Neural-network predictions for known or invented materials (not calculations):

Calculations on the a-SiO2–Pt3Ru interface with ML-r²SCAN (remark: a learned potential made the glass; this method failed a lab check) yield an effective work function of 5.04 eV. With ML-r²SCAN, we obtain for amorphous SiO2/HfO2 with an oxide layer of 75% Ra and 25% Ta (remark: a learned potential made the glass; this method failed a lab check; the HfO2 is largely crystalline) a threshold shift of -0.950 V. With ML-r²SCAN, we obtain for a stack with a mixed oxide of barium (50%) and phosphorus (50%) between amorphous SiO2 and amorphous HfO2 (remark: a learned potential made the glass; this method failed a lab check; the HfO2 is largely crystalline) a threshold shift of -0.846 V. Calculations on the Na2Mn3Ga(21-31) surface in R-3m with ML-r²SCAN yield a surface energy of 0.77 J/m². With ML-r²SCAN, we obtain for Ta2CoIrSn2 in Pm a hole mass of 1.23 m_e. Calculations on the (101) face of mozartite CaMnSiO4(OH) (from the bulk band edges) with ML-r2SCAN+U yield an ionization energy of 5.18 eV. Calculations on the tricalcium silicate(102) surface in P4/ncc with ML-r²SCAN yield a surface energy of 1.22 J/m². With ML-r²SCAN, we obtain for iridium diphosphide in P21/c a formation energy of -0.80 eV per atom. Calculations on the (100) surface of Ca2SiO4 in Pnma with ML-r²SCAN yield a surface energy of 1.06 J/m². Calculations on amorphous Si73H18O9 at 2.113 g/cm³ with ML-r2SCAN+rVV10 (remark: a learned potential made the glass) yield a formation energy of -0.17 eV/atom. Calculations on AgBiVO5 in C2/c with ML-HSE yield a predicted band gap of 0.17 eV. Calculations on Nb3Co5 in Cmmm with ML-r²SCAN yield a bulk modulus of 196 GPa.